Machine-learning estimates, not calculations

Compound	Method	Remark	Work of separation per unit area [J/m²]
film of zircon-type ZrSiO₄(100) on hexagonal Si₃N₄(112̄0)	ML-r²SCAN+rVV10	-	1.38
film of tetragonal TiAl₃(101) on hexagonal Pd₂Si(112̄1)	ML-r²SCAN+rVV10	-	3.64
film of monoclinic YTaO₄(010) on monoclinic LaNbO₄(221̄)	ML-r²SCAN+rVV10	-	1.53
film of antifluorite Rh₂P(100) on perovskite KMgH₃(100)	ML-r²SCAN+rVV10	this method failed a lab check: work of separation	1.13
Im-3m W(100) on P-6m2 NbN(10-10)	ML-r²SCAN+rVV10	-	4.04
film of tetragonal TiAl₃(101) on cubic Li₃Sb(111)	ML-r²SCAN+rVV10	this method failed a lab check: work of separation	1.29
film of orthorhombic PtSi(100) on PuBr3-type DyCl₃(001)	ML-r²SCAN+rVV10	this method failed a lab check: work of separation	0.52
film of chalcopyrite MgGeP₂(001) on tetragonal PbTiO₃(100)	ML-r²SCAN+rVV10	-	1.22